Rough figures, taken from calculations and perturbed at random.

If you need the transition level ε(2-/3-) measured from the VBM for a Ta-on-Hf substitution paired with an Al-on-Hf substitution in polar orthorhombic HfO2 (Pca21) (remark: some electrons of Al_Hf–Ta_Hf(-3) may be the host's own), approximate PBE0 gives about 5.4 eV.
Our approximate hybrid DFT (HSE06) estimate of the transition level ε(+/0) measured from the VBM for a Mg-on-Ga substitution paired with a Ge-on-Ga substitution in β-Ga2O3 (C2/m) is about 0.28 eV.
In the approximate DFT (r2SCAN) description of a Nb-on-Mo substitution paired with a C-on-S substitution in 2H-MoS2 (P63/mmc), the transition level ε(-/2-) measured from the VBM is 0.3 eV.
For C on O's site next to Y on Hf's site in monoclinic HfO2 (P21/c), we find the approximate PBE0 transition level ε(0/2-) measured from the VBM to be about 4.1 eV.
Within the approximate hybrid DFT (HSE06) approximation, the transition level ε(-/3-) measured from the VBM for a Si-on-Hf substitution paired with a La-on-Hf substitution in monoclinic HfO2 (remark: some electrons of La_Hf–Si_Hf(-3) may be the host's own) takes the value about 5.1 eV.
In this work, the transition level ε(0/-) measured from the VBM for H in an interstitial position paired with a vanadium-on-Si substitution in 4H-SiC (P63mc) at the approximate DFT (r2SCAN) level is about 1.78 eV.
The transition level ε(2-/3-) measured from the VBM obtained with approximate DFT (r2SCAN) for the Al vacancy paired with a Be-on-Al substitution in AlN (remark: Be_Al–v_Al can rearrange into a lower defect) is about 2.28 eV.
For reference, the approximate DFT (r2SCAN) transition level ε(2-/3-) measured from the VBM for the N vacancy paired with an Y-on-Al substitution in AlN (remark: at or just beyond a band edge in HSE06) is about 5.25 eV.
The short answer is that the approximate DFT (r2SCAN) transition level ε(+/0) measured from the VBM for Ga on Si's site next to Ge on Si's site in 4H-SiC (P63mc) (remark: Ga_Si–Ge_Si(+1) may not be converged; at or just beyond a band edge in HSE06) is 0.1 eV.
We report the approximate DFT (r2SCAN) transition level ε(2+/0) measured from the VBM for an Al-on-Zn substitution paired with an Al-on-Zn substitution in zinc-blende ZnS as 2.63 eV.
